{"compound": "Pd5B2/InGaP2(110)", "method": "ML-r2SCAN with HSE06 band edges", "remark": "this method failed a lab check", "electron Schottky barrier [eV]": 0.90}
{"compound": "ZrGe2 on β-Ga2O3(-201)", "method": "ML-r2SCAN with HSE06 band edges", "remark": "this method failed a lab check", "electron Schottky barrier [eV]": -0.12}
{"compound": "Ir2Si/c-BN(110)", "method": "ML-r2SCAN with HSE06 band edges", "remark": "this method failed a lab check", "electron Schottky barrier [eV]": 3.09}
{"compound": "LaSe/β-Ga2O3(-201)", "method": "ML-r2SCAN with HSE06 band edges", "remark": "this method failed a lab check", "electron Schottky barrier [eV]": -0.13}